Q: What does ML-r2SCAN+U give for the Nb–N antisite pair in orthorhombic TiNbO3N in Amm2 (charge: 0)?
A: The total energy change on exchanging the positions of two nearby atoms is 6.83 eV.

Task: estimate the ML-r2SCAN+rVV10 with HSE06 band edges result for Pnnm OsAs2 (010) on an Imm2 SrSi6N8 (100) substrate.
Answer: valence-band offset (film minus the substrate) 1.33 eV

Task: estimate the ML-r2SCAN+rVV10 result for monoclinic SbB15Se16 in Cm (remark: without LO-TO splitting).
Answer: ω_max(Γ) 1008 cm⁻¹

Q: What does ML-r2SCAN+rVV10 give for tetragonal RuTaO5 in P4/nmm?
A: The formation enthalpy is -1.92 eV per atom.

Q: What does ML-HSE06 with spin–orbit coupling give for the interface of HgCdTe (Hg fraction 0.3125) with Cd0.875Mg0.125Se0.1875Te0.8125, coherently strained to (001)-oriented CdTe (remark: this method failed a lab check)?
A: The valence-band offset (first layer minus the second layer) is 0.27 eV.

Task: estimate the ML-r2SCAN+rVV10 result for V_Ge (q = 0) in orthorhombic Ag2GeTe3 in Imm2 (germanium-rich environment).
Answer: formation enthalpy 1.02 eV

Q: What does ML-r2SCAN with HSE06 band edges give for a film of FeAl on α-Ga2O3 (0001) (remark: this method failed a lab check)?
A: The n-type barrier height is -0.05 eV.

Task: estimate the ML-HSE06 hybrid DFT result for V_Cu in triclinic Pb2CuBS4 in P-1 (remark: further charges may be stable).
Answer: trap level Et − Ev (0/−) 0.04 eV